Estimates, from a fitted model

Columns: ML-estimated volume modulus [GPa]; ML-estimated melting point [K]
Rh0.8Co0.2: 250 1801
NaGeN: 70 1080
indium monoxide: 93 1596
Sn4Te3: 34.8 748
EuTeO4: 107 1528
Ag4SnSe4: 35.6 901
ZrPt2: 199 2203
CdGd2Se4: 61 1644
Er2Mn3BeCo4O15: 192 1667
Co3Si0.25Ge0.75: 199 1357
Na2VSiO5: 83 1468
HN3 (No. 12): 9.4 310
Li5InO4: 86 1629
Fd-3m Zn0.74Fe0.18Co0.008Mg0.072Al2O4: 212 2057
KCr2As3O12 (No. 173): 57 1261
P7H5: 10.5 387
P63/mmc CMn2: 174 1655
Cd2FeH6: 59 737
Bi0.03Sb0.97SiV: 120 1580
Fe3O0.45S0.55: 144 1277
TeBr4: 10.4 451
LiCaF3: 75 1180
KCdZn2F7: 68 1130
Nb8Be11: 173 2023
BaPd3S4 (No. 200): 85 1422
TiNbAlGe: 143 1961
Ce0.05La1.95C2.931: 89 1917
Cs2MgF4: 32.9 978
LaMn3As3: 63 1531
Sm2(TeO4)3: 123 1524
lithium chlorate: 27.4 498
YBrO (No. 129): 44.3 1635